Surrogate-model predictions for real and hypothetical materials (not first-principles results)

formula & symmetry & functional & total solar absorptance of an opaque surface [%] \\
\hline
trigonal Y$_{10}$Al$_{5}$Sn$_{3}$Ge$_{2}$Pd$_{20}$ & P$\bar{3}$m1 & ML-r²SCAN & 41.5 \\
hexagonal SrHf$_{6}$Zn$_{2}$GaCu$_{5}$ & P$\bar{6}$m2 & ML-r²SCAN & 42.4 \\
LaSc2P3 & Pm & ML-r²SCAN & 60.4 \\
tetragonal Zr$_{35}$Sc$_{7}$Al$_{14}$VMo$_{7}$ & P$\bar{4}$ & ML-r²SCAN & 40.3 \\
tetragonal Cu$_{2}$Pt$_{3}$In$_{2}$ & I4/mmm & ML-r²SCAN & 32.7 \\
SrCa2Sn15I12 & Amm2 & ML-r2SCAN+rVV10 & 55.9 \\
trigonal Sr$_{6}$Mn$_{3}$AlW$_{2}$S$_{18}$ & P$\bar{3}$m1 & ML-r2SCAN+U & 74.5 \\
LuSiBRh3 & Amm2 & ML-r²SCAN & 45.5 \\